Estimates, from a fitted model

For each compound: ML-estimated volume per atom [Å³]; ML-estimated Hill shear modulus [GPa]
CaEr2CoO5 is 12.4, 71
Cd5La3FO9 is 15.0, 42.0
AuAsH2O5 is 12.1, 15.5
Sm2Ni21B6 is 10.7, 85
Li2Ce2TiGeN2O12 is 11.8, 34.9
BaNi2Sb1.9P0.1O7F2 is 13.0, 46.1
ErFe6Si6 is 12.6, 117
Sc4Pt2Tl7 is 22, 33.0
CsAuBr4 is 36, 4.68
Cs0.94K0.06DyZnS3 (Cmcm) is 27, 19.5
TbAu3S7 is 22, 18.6
K12Rh4Au21 is 23, 20.9
K3MnCuCl7 is 26, 9.4
MgAg2H4Se2O10 is 11.6, 17.8
Na2MnO2 (Pbcn) is 13.2, 33.8
Ag6SnO4(CrO4) is 14.4, 22.0